The following values are all machine-learning estimates of the named functional's results, rather than calculations or measurements. Some random noise has been added.

For the nearest-neighbour configuration of a vacant P site and one Pd atom in an interstitial position in InP (F-43m), ML-estimated HSE06 gives the pair binding strength (energy by which the neutral pair lies below its separate neutral constituents) as about 2.1 eV.
ML-estimated HSE06 predicts the neutral complex binding energy for one Bi atom in place of a host S atom directly beside an adsorbed Ag atom in monolayer MoS2 to be about 1.1 eV.
With exchange and correlation described by ML-estimated HSE06, the neutral-pair binding energy for a single Y atom replacing C directly beside the O_C substitutional defect in diamond is 6.8 eV.
In ML-estimated HSE06, the neutral binding energy (referenced to the two isolated neutral defects, positive if pairing is favoured) associated with interstitial W paired with an extra Sc atom between lattice sites at nearest-neighbour distance in fluorite CeO2 is 0.4 eV.
In the ML-estimated HSE06 description of a pair of adjacent defects in GeO2 (P42/mnm) comprising a single vanadium interstitial and a single Cu interstitial, the neutral binding energy (referenced to the two isolated neutral defects, positive if pairing is favoured) is 0.56 eV.
With exchange and correlation described by ML-estimated HSE06, the pairing energy (isolated neutral defects minus neutral pair, positive if bound) for the Ta_Mo substitutional defect adjacent to a single Sr atom replacing Mo in monolayer MoSe2 is 0.6 eV.
Going by ML-estimated HSE06, the pair binding energy (neutral charge states, negative if unbound) for Hf at an interstitial site and substitutional Te on the O site side by side in rock-salt MgO should be about 1.5 eV.
When Ga on the Ti sublattice and one Na atom in an interstitial position on neighbouring sites in TiO2 (I41/amd) is treated with ML-estimated HSE06, the pair binding energy (neutral charge states, negative if unbound) is about 3.4 eV.
[ML-estimated HSE06] The binding energy for a pair of adjacent defects in zinc-blende CdTe comprising the Cd vacancy and Sr on the Cd sublattice (remark: all defects neutral) is 0.5 eV.
For β-Si3N4 with interstitial B sitting right next to the Bi-on-Si substitution, the binding energy (drop in energy from two distant neutral defects to one neutral pair) at the ML-estimated HSE06 level of theory is about 4.72 eV.
